V(110) contact to 1L h-BN / ML-r²SCAN+rVV10 with HSE06 band edges (remark: this method failed a lab check) / Schottky barrier to the conduction band: 1.95 eV